formula & method & remark & electron barrier [eV] \\
\hline
1L WSSe (S side down) supported on Ag (111) & ML-r2SCAN+rVV10 with HSE06 band edges & this method failed a lab check & 0.3 \\